| Formula | Symmetry | Theory | C11 [GPa] |
|---|---|---|---|
| CdSiF6 | P4/nmm | ML-DFT-r2SCAN | 113 |
| Mn3RhY2 | Pmm2 | ML-DFT-r2SCAN | 123 |
| Au2Pt3Ga2Ca4 | Pmma | ML-DFT-r2SCAN | 103 |
| Cs2U3O20I4 | P-1 | ML-DFT-r2SCAN | 45 |